ML-DFT (r2SCAN) gives orthorhombic Sr4Mg (Fdd2) a bulk modulus of 13 GPa.

ML-DFT (r2SCAN) gives monoclinic Ca8Pd2Pt (Cm) a bulk modulus of 30 GPa.